In<sub>0.25</sub>Al<sub>0.75</sub>As<sub>0.3125</sub>P<sub>0.6875</sub>/InAs<sub>0.25</sub>P<sub>0.75</sub> heterojunction, coherently strained to (110)-oriented GaAs by ML-HSE06 + SOC (remark: this method failed a lab check) → electron barrier from the first layer into the second -0.32 eV
In<sub>0.375</sub>Ga<sub>0.625</sub>As<sub>0.4375</sub>Sb<sub>0.5625</sub>/In<sub>0.125</sub>Al<sub>0.5625</sub>Ga<sub>0.3125</sub>Sb heterojunction, coherently strained to (001)-oriented GaSb by ML-HSE06 + SOC (remark: this method failed a lab check) → electron barrier from the first layer into the second 0.94 eV
AlAs<sub>0.9375</sub>Sb<sub>0.0625</sub>/In<sub>0.5</sub>Ga<sub>0.5</sub>As<sub>0.375</sub>P<sub>0.625</sub> heterojunction, coherently strained to (110)-oriented Al<sub>0.4375</sub>Ga<sub>0.5625</sub>As by ML-HSE06 + SOC (remark: this method failed a lab check) → electron barrier from the first layer into the second -0.06 eV
CdTe/Cd<sub>0.8125</sub>Mg<sub>0.1875</sub>Te heterojunction, coherently strained to (001)-oriented ZnTe by ML-HSE06 + SOC (remark: this method failed a lab check) → electron barrier from the first layer into the second 0.16 eV
GaAs<sub>0.0625</sub>P<sub>0.375</sub>Sb<sub>0.5625</sub>/In<sub>0.4375</sub>Al<sub>0.125</sub>Ga<sub>0.4375</sub>As<sub>0.9375</sub>P<sub>0.0625</sub> heterojunction, coherently strained to (110)-oriented InP by ML-HSE06 + SOC (remark: this method failed a lab check) → electron barrier from the first layer into the second -0.47 eV
CdSe<sub>0.8125</sub>Te<sub>0.1875</sub>/Al<sub>0.1875</sub>Ga<sub>0.8125</sub>Sb heterojunction, coherently strained to (001)-oriented GaSb by ML-HSE06 + SOC (remark: this method failed a lab check) → electron barrier from the first layer into the second 0.75 eV
In<sub>0.1875</sub>Ga<sub>0.8125</sub>As<sub>0.375</sub>P<sub>0.625</sub>/In<sub>0.625</sub>Al<sub>0.25</sub>Ga<sub>0.125</sub>P heterojunction, coherently strained to (001)-oriented GaAs by ML-HSE06 + SOC (remark: this method failed a lab check) → electron barrier from the first layer into the second 0.08 eV
Si<sub>0.875</sub>Ge<sub>0.125</sub>/Si<sub>0.1875</sub>Ge<sub>0.8125</sub> heterojunction, coherently strained to (001)-oriented Ge<sub>0.96875</sub>Sn<sub>0.03125</sub> by ML-HSE06 + SOC (remark: this method failed a lab check) → electron barrier from the first layer into the second 0.66 eV
InP/In<sub>0.6875</sub>Al<sub>0.1875</sub>Ga<sub>0.125</sub>As<sub>0.5</sub>P<sub>0.5</sub> heterojunction, coherently strained to (001)-oriented In<sub>0.5</sub>Al<sub>0.5</sub>As by ML-HSE06 + SOC (remark: this method failed a lab check) → electron barrier from the first layer into the second 0.04 eV
ZnSe/Cd0.75Mg0.25Te on Hg0.625Zn0.375Te(001) by ML-HSE06 + SOC (remark: this method failed a lab check) → electron barrier from the first layer into the second 0.66 eV
InP/Al0.3125Ga0.6875As0.1875P0.8125 on InP(001) by ML-HSE06 + SOC (remark: this method failed a lab check) → electron barrier from the first layer into the second 0.13 eV
In0.25Al0.75N/Al0.6875Ga0.3125N on ZnO(0001) by ML-HSE06 + SOC (remark: this method failed a lab check) → electron barrier from the first layer into the second 0.66 eV
In<sub>0.5625</sub>Ga<sub>0.4375</sub>As/In<sub>0.5625</sub>Ga<sub>0.4375</sub>As<sub>0.8125</sub>Sb<sub>0.1875</sub> heterojunction, coherently strained to (001)-oriented AlSb by ML-HSE06 + SOC (remark: this method failed a lab check) → electron barrier from the first layer into the second 0.05 eV
InP/GaP heterojunction, coherently strained to (001)-oriented GaP by ML-HSE06 + SOC (remark: this method failed a lab check) → electron barrier from the first layer into the second 0.51 eV
In<sub>0.3125</sub>Al<sub>0.3125</sub>Ga<sub>0.375</sub>As<sub>0.4375</sub>Sb<sub>0.5625</sub>/Cd<sub>0.3125</sub>Mg<sub>0.6875</sub>Se<sub>0.625</sub>Te<sub>0.375</sub> heterojunction, coherently strained to (001)-oriented InAs<sub>0.8125</sub>P<sub>0.1875</sub> by ML-HSE06 + SOC (remark: this method failed a lab check) → electron barrier from the first layer into the second 0.20 eV
InAs/In0.8125Al0.1875As0.6875Sb0.3125 on InP(001) by ML-HSE06 + SOC (remark: this method failed a lab check) → electron barrier from the first layer into the second 0.39 eV
InAs0.1875P0.8125/InAs0.9375P0.0625 on InP(001) by ML-HSE06 + SOC (remark: this method failed a lab check) → electron barrier from the first layer into the second -0.35 eV
Al<sub>0.3125</sub>Ga<sub>0.6875</sub>As/Al<sub>0.0625</sub>Ga<sub>0.9375</sub>As heterojunction, coherently strained to (001)-oriented GaAs by ML-HSE06 + SOC (remark: this method failed a lab check) → electron barrier from the first layer into the second -0.21 eV
In<sub>0.125</sub>Ga<sub>0.875</sub>As/Al<sub>0.25</sub>Ga<sub>0.75</sub>As<sub>0.625</sub>Sb<sub>0.375</sub> heterojunction, coherently strained to (001)-oriented GaAs by ML-HSE06 + SOC (remark: this method failed a lab check) → electron barrier from the first layer into the second 0.45 eV
GaAs<sub>0.3125</sub>Sb<sub>0.6875</sub>/Al<sub>0.3125</sub>Ga<sub>0.6875</sub>Sb heterojunction, coherently strained to (001)-oriented InP by ML-HSE06 + SOC (remark: this method failed a lab check) → electron barrier from the first layer into the second 0.32 eV
In<sub>0.875</sub>Al<sub>0.125</sub>As<sub>0.1875</sub>P<sub>0.8125</sub>/Al<sub>0.375</sub>Ga<sub>0.625</sub>As<sub>0.5625</sub>Sb<sub>0.4375</sub> heterojunction, coherently strained to (001)-oriented InP by ML-HSE06 + SOC (remark: this method failed a lab check) → electron barrier from the first layer into the second 0.41 eV
In<sub>0.625</sub>Ga<sub>0.375</sub>As/In<sub>0.75</sub>Ga<sub>0.25</sub>As<sub>0.1875</sub>P<sub>0.8125</sub> heterojunction, coherently strained to (001)-oriented InP by ML-HSE06 + SOC (remark: this method failed a lab check) → electron barrier from the first layer into the second 0.35 eV
In<sub>0.3125</sub>Ga<sub>0.6875</sub>As/In<sub>0.375</sub>Ga<sub>0.625</sub>P heterojunction, coherently strained to (001)-oriented InP by ML-HSE06 + SOC (remark: this method failed a lab check) → electron barrier from the first layer into the second 0.49 eV
Si<sub>0.03125</sub>Ge<sub>0.96875</sub>/ZnS<sub>0.5</sub>Se<sub>0.3125</sub>Te<sub>0.1875</sub> heterojunction, coherently strained to (001)-oriented In<sub>0.375</sub>Al<sub>0.625</sub>As by ML-HSE06 + SOC (remark: this method failed a lab check) → electron barrier from the first layer into the second 0.35 eV
In0.5625Ga0.4375As/ZnSe on GaAs(110) by ML-HSE06 + SOC (remark: this method failed a lab check) → electron barrier from the first layer into the second 0.43 eV
GaAs<sub>0.125</sub>P<sub>0.875</sub>/Al<sub>0.4375</sub>Ga<sub>0.5625</sub>As<sub>0.4375</sub>P<sub>0.5625</sub> heterojunction, coherently strained to (001)-oriented GaAs by ML-HSE06 + SOC (remark: this method failed a lab check) → electron barrier from the first layer into the second 0.03 eV
Hg<sub>0.5</sub>Mg<sub>0.5</sub>Te/CdTe heterojunction, coherently strained to (001)-oriented InAs<sub>0.375</sub>P<sub>0.625</sub> by ML-HSE06 + SOC (remark: this method failed a lab check) → electron barrier from the first layer into the second 0.12 eV
In<sub>0.25</sub>Al<sub>0.1875</sub>Ga<sub>0.5625</sub>As/Cd<sub>0.4375</sub>Mg<sub>0.5625</sub>Se<sub>0.75</sub>Te<sub>0.25</sub> heterojunction, coherently strained to (001)-oriented ZnTe by ML-HSE06 + SOC (remark: this method failed a lab check) → electron barrier from the first layer into the second 0.49 eV
InAs/GaAs heterojunction, coherently strained to (001)-oriented GaAs<sub>0.5</sub>P<sub>0.5</sub> by ML-HSE06 + SOC (remark: this method failed a lab check) → electron barrier from the first layer into the second 0.71 eV
Al0.5625Ga0.4375N/In0.25Al0.125Ga0.625N on AlN(0001) by ML-HSE06 + SOC (remark: this method failed a lab check) → electron barrier from the first layer into the second -1.26 eV
In<sub>0.1875</sub>Al<sub>0.8125</sub>P/In<sub>0.3125</sub>Al<sub>0.6875</sub>As<sub>0.75</sub>Sb<sub>0.25</sub> heterojunction, coherently strained to (001)-oriented GaAs by ML-HSE06 + SOC (remark: this method failed a lab check) → electron barrier from the first layer into the second 0.29 eV
GaSb/In<sub>0.5625</sub>Al<sub>0.4375</sub>As<sub>0.875</sub>Sb<sub>0.125</sub> heterojunction, coherently strained to (001)-oriented GaAs<sub>0.0625</sub>Sb<sub>0.9375</sub> by ML-HSE06 + SOC (remark: this method failed a lab check) → electron barrier from the first layer into the second -0.40 eV